ML-r2SCAN gives BaMg₇Pt₂₂Rh₇ in I4/mmm a crystal density of 15.2 g cm⁻³.
ML-r2SCAN+rVV10 predicts that BSb₂Te in P4/mmm has an elastic modulus c44 of 19.9 GPa.
ML-r2SCAN with HSE06 band edges predicts that LaZn on a Ge(001) substrate (remark: this method failed a lab check) has a hole injection barrier of 0.35 eV.
ML-r2SCAN gives Ba3BiSnO4 in P1 an estimated direct gap E_g^dir of 0.78 eV.
ML-HSE06 gives Ba₄Cl₆K₂O₆PbTc in I4/mmm an estimated direct gap E_g^dir of 2.72 eV.
ML-r2SCAN predicts that HfNa₈O₁₈Si₆ in R3̄m has an electron-polaron mass m_pol of 0.96 m₀.
ML-r2SCAN predicts that Co₃Ga₂Nb in P4/mmm has an ε″(633 nm) of 20.2.
ML-r2SCAN gives O₆SbScZr in C2/c an estimated direct gap E_g^dir of 3.83 eV.